Estimates, from a fitted model

# ML-estimated highest zone-centre phonon frequency [cm⁻¹]; ML-estimated bulk modulus B [GPa]; ML-estimated Debye temperature Θ_D [K]; ML-estimated hardness H [GPa]
YbCu4 (space group P4/mbm) = 240 99 267 3.03
Na2NiGe4O10 = 916 87 435 5.8
Pt0.15Re0.85 = 201 357 397 7.9
AlTeBr7 = 370 8.9 115 0.76
K2Se3O10 = 952 22.7 256 1.41
Bi3Yb = 123 50 130 0.87
Re2DyO5 = 759 188 384 11.3
MoCoLa2O6 = 683 146 390 8.1